Rough figures, taken from calculations and perturbed at random

{"compound": "m-HfO2", "system": "N on O's site next to S on O's site", "method": "approximate HSE06", "remark": "a level of N_O–S_O may be missing", "association energy for N_O(-1) + S_O(0) → N_O–S_O(-1) [eV]": -0.2}
{"compound": "ZnS", "space_group": "F-43m", "system": "Be_Zn with a neighbouring V_Zn in the -2 charge state, zinc-blende", "method": "approximate r2SCAN", "kinetic barrier to long-range diffusion (in all three dimensions) [eV]": 1.94}
{"compound": "θ-Al2O3", "space_group": "C2/m", "system": "Hf_Al-H_i complex", "method": "approximate HSE06", "energy gain upon Hf_Al(0) + H_i(-1) → Hf_Al–H_i(-1) [eV]": 0.98}
{"compound": "beta-Ga2O3", "space_group": "C2/m", "system": "N on the O site paired with substitutional Ti on the Ga sublattice", "method": "approximate HSE06", "remark": "N_O–Ti_Ga(+5) may not be converged; N_O–Ti_Ga(+4) may not be converged; the host may rearrange around N_O–Ti_Ga(+5)", "ε(+5/+4) − E_V [eV]": 0.07}
{"compound": "ZnO", "system": "diffusing S interstitials, q = +2, wurtzite", "method": "approximate HSE06", "hopping barrier for long-range diffusion (within the (0 0 1) plane) [eV]": 1.14}
{"compound": "litharge-type SnO", "system": "substitutional Na on the Sn site directly beside F occupying one O site", "method": "approximate HSE06", "binding energy, neutral complex from neutral partners [eV]": 1.69}
{"compound": "zinc-blende CdTe", "system": "vacant Te site beside substitutional In on the Cd sublattice", "method": "approximate HSE06", "neutral complex dissociation energy [eV]": 0.45}
{"compound": "hexagonal La2O3", "system": "first-neighbour pair formed by one Hf atom in place of a host La atom and Al substituting for La", "method": "approximate HSE06", "position of the +1/-1 level above the VBM [eV]": 4.54}
{"compound": "rhombohedral LaAlO3", "space_group": "R-3c", "system": "Ca in place of one La atom next to Sr at a La site", "method": "approximate HSE06", "binding energy (positive if they attract) (between neutral defects) [eV]": -0.1}
{"compound": "cubic AlAs", "system": "nearest-neighbor pair of interstitial H and a Be_Al substitution", "method": "approximate HSE06", "remark": "Be_Al–H_i(-2) is lower with its parts further apart", "CBM-referenced depth of ε(0/-2) [eV]": 0.57}
{"compound": "GaP", "space_group": "F-43m", "system": "interstitial O atom [0], zinc-blende", "method": "approximate r2SCAN", "activation energy for migration (in all three dimensions) [eV]": 2.1}
{"compound": "zinc-blende BAs", "system": "C replacing an As atom next to a vacant B site", "method": "approximate HSE06", "binding energy of the -3 complex [eV]": -0.52}
{"compound": "zinc-blende GaAs", "space_group": "F-43m", "system": "Be on Ga's site next to S on As's site", "method": "approximate HSE06", "binding energy (positive if they attract) (Fermi level at the valence band's top) [eV]": 0.19}
{"compound": "TiO2", "space_group": "I41/amd", "system": "In on interstitial sites in the +3 charge state, anatase", "method": "approximate HSE06", "kinetic barrier to long-range diffusion (in all three dimensions) [eV]": 0.77}
{"compound": "periclase (MgO)", "system": "first-neighbour pair formed by substitutional Li on the Mg site and B occupying one Mg site", "method": "approximate HSE06", "remark": "at or just beyond a band edge in HSE06", "location of ε(-1/-2) above the valence band edge [eV]": 6.17}
{"compound": "wurtzite BeO", "system": "Li substituting for Be and a single Li atom replacing Be on neighbouring sites", "method": "approximate HSE06", "neutral binding energy [eV]": 0.67}
{"compound": "WSe2", "space_group": "P63/mmc", "system": "B atom at an interstitial site [-1], bulk 2H", "method": "approximate r2SCAN", "hopping barrier for long-range diffusion (within the (0 0 1) plane) [eV]": 0.87}
{"compound": "HfSiO4", "space_group": "I41/amd", "system": "extra H atom between lattice sites in the first coordination shell of a single Al atom replacing Si", "method": "approximate HSE06", "neutral complex dissociation energy [eV]": 6.38}
{"compound": "alpha-quartz SiO2", "space_group": "P3221", "system": "Ga at a site normally held by Si immediately neighbouring a single C atom replacing Si", "method": "approximate HSE06", "remark": "some electrons of C_Si(-2) may be the host's own; the host may rearrange around C_Si(-2)", "binding energy with the Fermi level at the conduction band's bottom [eV]": -0.21}
{"compound": "tungstenite (WS2)", "space_group": "P63/mmc", "system": "O in place of one S atom beside C at a S site", "method": "approximate HSE06", "remark": "C_S–O_S(0) has its parts in two layers; C_S–O_S(-1) has its parts in two layers", "transition level above valence band (0/-1) [eV]": 0.49}
{"compound": "β-Si3N4", "system": "one C atom in place of a host Si atom immediately neighbouring the P_Si substitutional defect", "method": "approximate HSE06", "reaction energy gain for C_Si(0) + P_Si(-1) → C_Si–P_Si(-1) [eV]": 1.33}
{"compound": "4H-SiC", "system": "N_i-N_i complex", "method": "approximate HSE06", "remark": "N_i can rearrange into a lower defect", "binding energy (positive if they attract) (N_i(0) + N_i(0) → N_i–N_i(0)) [eV]": 2.45}
{"compound": "AlN", "space_group": "P63mc", "system": "vacancy-assisted La on Al sites (with V_Al) carrying total charge -3, wurtzite", "method": "approximate r2SCAN", "activation energy for migration (within the (0 0 1) plane) [eV]": 3.45}
{"compound": "cuprite Cu2O", "system": "one Cl atom in place of a host O atom and substitutional Cl on the O site side by side", "method": "approximate HSE06", "E(0/-1) − E_VBM [eV]": 0.91}